Machine-learning estimates.

* Pt3Te2 (R-3m, no. 166), paired Te-on-Pt and Pt-on-Te antisites, charge: 0: ML-r²SCAN site-exchange energy for two neighboring atoms 2.41 eV
* ordered Sr0.25Ca0.75Sb (P-62m, no. 189), paired Ca-on-Sr and Sr-on-Ca antisites, charge: 0: ML-r²SCAN site-exchange energy for two neighboring atoms 0.17 eV
* Ca2SiS4 (Pnma), Ca and Si on each other's sites, charge: 0: ML-r²SCAN site-exchange energy for two neighboring atoms 3.46 eV
* orthorhombic antiperovskite Ca3SiO (Pnma, no. 62), paired Ca-on-Si and Si-on-Ca antisites, charge: 0: ML-r²SCAN site-exchange energy for two neighboring atoms 7.87 eV